Predictions of a model fitted to DFT for possibly hypothetical materials (not calculations):

When intermetallic Li₂HfTi₃Ru₂(111) (Fm3̄m) is calculated with ML-DFT (r2SCAN), the tensile surface stress averaged over directions is 1.90 N/m. We ran ML-DFT (r2SCAN) on MgPd5Te2 (I4/mmm) and found that its reflectance (dip in reflectance) is 53.1 %.